Machine-learning estimates for real and hypothetical materials:

## Cu2ZnSr2O4Cl2 (No. 139)
ML-r²SCAN results
mh: 0.60 m_0

## Tl4Sc3LiCs3Cl6F11 (No. 109)
ML-r²SCAN+rVV10 results
mh: 2.30 m_0

## C12H17BO4S (No. 2)
ML-r²SCAN+rVV10 results
mh: 8.5 m_0

## CH4CaN6O4 (No. 2)
ML-r²SCAN+rVV10 results
mh: 10.2 m_0

## Li2NaAsO4 (No. 31)
ML-r²SCAN+rVV10 results
mh: 6.2 m_0

## K2CaCdBr5 (Cmc21)
ML-r²SCAN+rVV10 results
mh: 5.1 m_0

## LaRaSiO2N2H (No. 62)
ML-r²SCAN+rVV10 results
mh: 1.71 m_0

## Sn3As8 (No. 199)
ML-HSE06 with spin-orbit coupling where it matters, averaged at 300 K, over all directions results
average hole effective mass (HSE06): 0.82 m_0

## HgAg2GeTe2S2 (No. 5)
ML-r²SCAN+rVV10 results
mh: 0.69 m_0

## Be3P2O8 (No. 15)
ML-r²SCAN results
mh: 6.2 m_0

## WMo3Se8 (Pnnm)
ML-r²SCAN+rVV10 results
mh: 1.02 m_0

## W3P4O16 (No. 83)
ML-r²SCAN+U results
mh: 7.8 m_0

## Ba4GeSe6 (No. 9)
ML-r²SCAN+rVV10 results
mh: 2.06 m_0

## IrFeLi4O6 (No. 5)
ML-r²SCAN+U results
mh: 4.7 m_0

## Tl2GeF6 (No. 166)
ML-r²SCAN results
mh: 2.69 m_0

## Sr2Y2Cu2O7 (C2)
ML-r²SCAN results
mh: 1.05 m_0

## VMg3Se4 (No. 221)
ML-r²SCAN+rVV10 results
mh: 2.26 m_0

## Hg3NpRb3KBr14 (No. 11)
ML-r²SCAN+rVV10 results
mh: 5.7 m_0

## LaCuTeS (P21/c)
ML-r²SCAN+rVV10 results
mh: 0.50 m_0

## NiTiAsPO8 (No. 18)
ML-r²SCAN results
mh: 8.7 m_0

## SnGaAgTe4 (No. 82)
ML-r²SCAN+rVV10 results
mh: 0.48 m_0

## ThS2 (P21)
ML-r²SCAN+rVV10 results
mh: 0.74 m_0

## InRbCs2Br6 (No. 225)
ML-r²SCAN+rVV10 results
mh: 2.48 m_0

## CaZnSnAs2 (Cmc21)
ML-r²SCAN+rVV10 results
mh: 0.46 m_0

## CsZnPO4·6H2O (P63mc)
ML-r²SCAN+rVV10 results
mh: 11.0 m_0

## Al2Se3O12 (No. 148)
ML-r²SCAN results
mh: 11.9 m_0

## Cu3LuSe3 (No. 55)
ML-r²SCAN results
mh: 0.68 m_0

## Y2TiO7 (No. 2)
ML-r²SCAN results
mh: 4.5 m_0

## CoAc2CO6 (No. 225)
ML-r²SCAN+U results
mh: 3.21 m_0

## Sc2H2ICl3 (P3m1)
ML-r²SCAN+rVV10 results
mh: 1.20 m_0

## Mn4HfSr8Si3O24 (No. 123)
ML-r²SCAN+U results
mh: 1.74 m_0

## LaKRb2Cl6 (No. 14)
ML-r²SCAN+rVV10 results
mh: 17.5 m_0